formula, symmetry, system, theory, formation energy [eV]
Rb₂GeSe₃, P1̄, "neutral missing Se atom, Se-rich limit", ML-r2SCAN+rVV10, 1.43
Al₃Ni₄Zr, R3̄m, "neutral missing Ni atom, Ni-rich limit", ML-r²SCAN, 0.77
Bi₁₂Se₁₉, R3̄m, "neutral missing Se atom, Se-rich limit", ML-r2SCAN+rVV10, 1.36
Sr4EuBi3O10, P2, "neutral Bi vacancy, Bi-rich", ML-r²SCAN, 3.76
Cu₃GeO₄, Pmn2₁, "neutral missing Ge atom, Ge-rich limit", ML-r2SCAN+rVV10, 4.27
VAuCuO₅, C2/m, "neutral missing O atom, O-rich limit", ML-r2SCAN+U, 1.89
Zr₂₄TeO₄₇, P1, "neutral missing O atom, O-rich limit", ML-GGA-PBEsol, 4.78
Rh₇Ta₆, R3̄m, "neutral missing Rh atom, Rh-rich limit", ML-r²SCAN, 2.74
RbP₂IO₈, C2/m, "neutral missing Rb atom, Rb-rich limit", ML-r2SCAN+U, 5.91
AlSr₃Si₃, Cmce, "neutral missing Si atom, Si-rich limit", ML-r2SCAN+rVV10, 1.65
CrLi₉N₅, P1̄, "neutral missing N atom, N-rich limit", ML-r²SCAN, 2.59
Al₁₆Rh₇Sc₆, Fm3̄m, "neutral missing Al atom, Al-rich limit", ML-r²SCAN, 2.24
Sc₅Tl₃Se₁₂, P1, "neutral missing Se atom, Se-rich limit", ML-r²SCAN, 0.81
IrPdBa₂O₆, C2/m, "neutral missing O atom, O-rich limit", ML-r²SCAN, 2.47
NiSb2O4, R-3m, "neutral Ni vacancy, Ni-rich", ML-r2SCAN+rVV10, 3.78
BeMgTe₂, P2/m, "neutral missing Be atom, Be-rich limit", ML-r2SCAN+rVV10, 1.85
HfMn4CrAg3, R-3m, "neutral Ag vacancy, Ag-rich", ML-r²SCAN, 1.04
Be₃Se₂, R32, "neutral missing Be atom, Be-rich limit", ML-r²SCAN, -0.48
MoCo2Si, Cmcm, "neutral Co vacancy, Co-rich", ML-r²SCAN, 1.37
olivine-type MgCaGeO₄, -, "neutral missing O atom, O-rich limit", ML-r²SCAN, 4.18
Zr₃DyN₂, R3̄m, "neutral missing N atom, N-rich limit", ML-r²SCAN, 4.18
Zr₆AuN₄, Cmcm, "neutral missing N atom, N-rich limit", ML-r²SCAN, 3.65
Mn₂Cu₇SiMo₃PbO₂₁, Pmna, "neutral missing O atom, O-rich limit", ML-r2SCAN+U, 2.31
Sn₇Ta₃, Im3̄m, "neutral missing Sn atom, Sn-rich limit", ML-r²SCAN, 0.86
NbScO₂, R3̄m, "neutral missing O atom, O-rich limit", ML-GGA-PBEsol, 5.88
Sr₃AsN, Pnma, "neutral missing As atom, As-rich limit", ML-r²SCAN, 4.10
Al₄ZnAs₄Se, R3m, "neutral missing Se atom, Se-rich limit", ML-r²SCAN, 3.89
SnNb₄C₂Se, P6̄m2, "neutral missing C atom, C-rich limit", ML-r²SCAN, 1.78
AlPtCaSr, R3m, "neutral missing Al atom, Al-rich limit", ML-r²SCAN, 1.40
Zr₂Y₆N, Fm3̄m, "neutral missing N atom, N-rich limit", ML-r²SCAN, 3.89
Y7InSi2NiS17, Cmce, "neutral S vacancy, S-rich", ML-r²SCAN, 2.46
V₇Mn₃O₂₀, Cmmm, "neutral missing O atom, O-rich limit", ML-r²SCAN, 2.66